{"formula": "Ca3FeO", "sg": "No. 166", "case": "(10-11) slab", "xc": "ML-r2SCAN+rVV10", "E_vac − E_F [eV]": 2.87}
{"formula": "Tl3Te4AuO12F4", "sg": "No. 2", "xc": "ML-HSE06 hybrid DFT", "predicted E_gap [eV]": 3.03}